Output of a DFT surrogate for real and hypothetical materials

compound; space group; functional; formation enthalpy [eV atom⁻¹]
Fr2TlMnBr6; C2/m; ML-r2SCAN+U+rVV10; -1.39